Estimated by a model fitted to DFT

Calculations on CuGaSe<sub>2</sub> (101) with a Mo<sub>2</sub>B (101) overlayer with ML-r²SCAN+rVV10 (remark: this method failed a lab check: work of separation) yield an ideal work of separation (W<sub>sep</sub>) of 2.4 J/m^2.
With ML-r²SCAN+rVV10, we obtain for P63/mmc Hf3Al3C5(0001) on Pm-3m ThRh3(110) an ideal work of separation (W<sub>sep</sub>) of 4.5 J/m^2.